Machine-learning estimates, not calculations

wurtzite ZnO, Ag substituting for Zn next to substitutional Fe on the Zn site by ML-HSE06 -> binding energy in the neutral charge state 1.31 eV
zinc-blende InP (space group F-43m), C on P's site next to Fe on In's site by ML-predicted HSE06 -> complex binding energy, C_P(-1) + Fe_In(0) + h⁺ → C_P–Fe_In(0) 0.22 eV
beta-Si3N4 (space group P63/m), Zn replacing a Si atom beside Si on the N site by ML-estimated HSE06 -> binding energy of the complex formed via Si_N(+1) + Zn_Si(0) → Si_N–Zn_Si(+1) 4.86 eV
wurtzite AlN, nearest-neighbor pair of a scandium atom occupying an aluminum site and beryllium in place of one aluminum atom by ML-estimated HSE06 -> binding energy for E_F pinned at the valence band's top 0.12 eV
β-Ga2O3 (space group C2/m), Al_Ga-La_Ga complex by surrogate HSE06 -> energy lowering upon pairing, Al_Ga(0) + La_Ga(+1) → Al_Ga–La_Ga(+1) 0.11 eV
4H-SiC, single K interstitial next to one O atom in place of a host C atom by estimated HSE06 -> binding energy (positive if they attract) (O_C(0) + K_i(+1) → O_C–K_i(+1)) 1.03 eV
monoclinic HfO2 (space group P21/c), Nb_Hf-Co_i complex by ML-estimated HSE06 -> binding energy of the pair in charge state -1 0.41 eV
rhombohedral LaAlO3, 1NN complex of substitutional Ga on the Al site with Mg substituting for La by ML-HSE06 -> fixed-charge binding energy (q = 0) 0.11 eV